Machine-learning estimates, not calculations

- NdRhO3(100) with a NdCd(110) overlayer: ML-predicted r2SCAN+rVV10 (remark: this method failed a lab check: work of separation) work of separation 3.81 J/m²
- ZnFe2O4(110) with a BaSnO3(110) overlayer: ML-predicted r2SCAN+rVV10 work of separation 2.82 J/m²
- CaTe(100) with an Er2O2Se(0001) overlayer: ML-predicted r2SCAN+rVV10 work of separation 0.51 J/m²
- Cu2GeTe3(010) with a MgPd(100) overlayer: ML-predicted r2SCAN+rVV10 work of separation 1.66 J/m²